Machine-learning estimates.

CuPdSe (C2/m, no. 12) | ML-r²SCAN | magnetisation: 0.017 T
GaSb(110)/CdP2(100) interface | ML-r²SCAN+rVV10 with HSE06 band edges | conduction offset (film less substrate): -0.59 eV
Ti6VIr5 (Cmmm, no. 65) | ML-r²SCAN | Poisson ratio: 0.329
P2/c InTaO4(110) on P42/mnm TiO2(100) | ML-r²SCAN+rVV10 | interface dipole: -0.62 eV
Ru5Rh7 (R3m, no. 160), neutral missing Ru atom, Ru-rich | ML-r²SCAN | change of net moment: -0.01 μB
Sm2ZrS5 (Pnma) | ML-r²SCAN | elastic constant (C11): 141 GPa
MgAuGa14 (P4/mmm) | ML-r²SCAN | resistivity times mean free path: 8.9 ×10⁻¹⁶ Ω m²
La4RhAu3 (Pmm2, no. 25) | ML-r²SCAN | elastic constant (C44): 21.1 GPa